Estimated by a model fitted to DFT

baddeleyite-type HfO2, H-Se pair (H_i–Se_O) by ML-HSE06 hybrid DFT -> complex binding energy (neutral pair from neutral constituents, isolated defects minus complex) 0.43 eV
hexagonal La2O3, Cr-vacancy pair (Cr_i–v_La) by estimated HSE06 hybrid DFT -> complex binding energy (v_La (q = -3) + Cr_i (q = +3) -> (v_La-Cr_i) (q = 0), isolated defects minus complex) 3.23 eV
4H-SiC, Ca-B pair (Ca_Si–B_C) by surrogate HSE06 hybrid DFT -> complex binding energy (B_C (q = 0) + Ca_Si (q = 0) -> (B_C-Ca_Si) (q = 0), isolated defects minus complex) 1.76 eV
alpha-Al2O3, Al-Sb pair (Al_i–Sb_Al) by ML-HSE06 hybrid DFT (remark: shallow levels aren't counted) -> (+/0) defect level above the top of the valence band 6.71 eV
bulk 2H-WSe2, Nb_i migration, 1+ charge state by surrogate r2SCAN meta-GGA -> migration barrier 1.54 eV
C (Fd-3m), Ag migration by the interstitial mechanism, diamond-cubic, charge -1 by ML-estimated r2SCAN meta-GGA -> migration barrier 4.93 eV
ordered Hf0.5Zr0.5O2 (Pc, no. 7), Mg-La pair (Mg_Zr–La_Zr), ordered alloy structure by ML-predicted HSE06 hybrid DFT -> complex binding energy (La_Zr (q = -1) + Mg_Zr (q = -2) -> (La_Zr-Mg_Zr) (q = -3), isolated defects minus complex) -0.16 eV
wurtzite ZnO, Sn-Hf pair (Sn_Zn–Hf_Zn) by estimated HSE06 hybrid DFT -> complex binding energy (Fermi level at the valence band maximum, isolated defects minus complex) -1.64 eV
bulk 2H-WS2, P_i migration, 1+ charge state by surrogate r2SCAN meta-GGA -> migration barrier 0.99 eV
tetragonal ZrO2, vacancy-mediated S diffusion on the O sublattice, 2+ charge state by ML-estimated r2SCAN meta-GGA -> migration barrier 1.58 eV
wurtzite AlN (P6_3mc, no. 186), C-Na pair (C_i–Na_Al) by ML-estimated HSE06 hybrid DFT (remark: shallow levels aren't counted) -> (2+/0) defect level above the top of the valence band 1.45 eV
zircon-type HfSiO4, W_i migration, 3+ charge state by ML-predicted r2SCAN meta-GGA -> migration barrier 1.09 eV
diamond cubic Si (Fd-3m, no. 227), Cr-Co pair (Cr_i–Co_i) by surrogate HSE06 hybrid DFT -> complex binding energy (Fermi level at the valence band maximum, isolated defects minus complex) -0.09 eV
rhombohedral LaAlO3, vacancy-As pair (v_La–As_O) by ML-HSE06 hybrid DFT -> complex binding energy (neutral pair from neutral constituents, isolated defects minus complex) 6.98 eV
orthorhombic YF3, Cu_i migration, 2+ charge state by ML-estimated r2SCAN meta-GGA -> migration barrier 1.54 eV
zinc-blende InP, Si-Ba pair (Si_In–Ba_In) by surrogate HSE06 hybrid DFT -> complex binding energy (Ba_In (q = -1) + Si_In (q = +1) -> (Ba_In-Si_In) (q = 0), isolated defects minus complex) 0.62 eV
InGaZnO4 (P2/m), Ti on In's site next to interstitial O, an ordered alloy by surrogate HSE06 hybrid DFT -> complex binding energy (Ti_In (q = +1) + O_i (q = +1) -> (Ti_In-O_i) (q = +2), isolated defects minus complex) -0.19 eV
alpha-quartz SiO2 (P3_221, no. 154), O-Ba pair (O_i–Ba_Si) by ML-predicted HSE06 hybrid DFT -> complex binding energy (Ba_Si (q = -2) + O_i (q = -2) -> (Ba_Si-O_i) (q = -4), isolated defects minus complex) -1.44 eV
beta-Ga2O3 (C2/m, no. 12), vacancy-Nb pair (v_Ga–Nb_Ga) by estimated HSE06 hybrid DFT (remark: shallow levels aren't counted) -> (+/0) defect level above the top of the valence band 1.31 eV
zinc-blende Si0.5Ge0.5 (F-43m, no. 216), Zn-Sn pair (Zn_Si–Sn_Si), ordered alloy structure by ML-HSE06 hybrid DFT -> complex binding energy (Fermi level at the valence band maximum, isolated defects minus complex) 0.1 eV
hexagonal GaN, Mo-Mn pair (Mo_Ga–Mn_Ga) by ML-estimated HSE06 hybrid DFT -> complex binding energy (Fermi level in the middle of the gap, isolated defects minus complex) 0.95 eV
orthorhombic Si2N2O, Cr_i migration, neutral charge state by ML-predicted r2SCAN meta-GGA -> migration barrier 0.29 eV
zinc-blende CdTe, Pd_i migration, neutral charge state by ML-estimated r2SCAN meta-GGA -> migration barrier 0.4 eV
tetragonal SrTiO3 (I4/mcm), B on Sr's site next to a vacancy of Sr by ML-HSE06 hybrid DFT -> complex binding energy (neutral pair from neutral constituents, isolated defects minus complex) 2.72 eV